compound & symmetry & theory & S-wave velocity V$_{S}$ [km/s] \\
\hline
NaSmH5Rh & P-1 & ML-r²SCAN & 2.4 \\
CuMg$_{3}$As$_{2}$H$_{2}$Se$_{4}$ & Immm & ML-r²SCAN & 2.3 \\
Pt$_{3}$Pd$_{3}$Mn$_{2}$ & Pmmm & ML-r²SCAN & 2.2 \\
Y2Ru2Ir3Si4 & Fmmm & ML-r²SCAN & 3.0 \\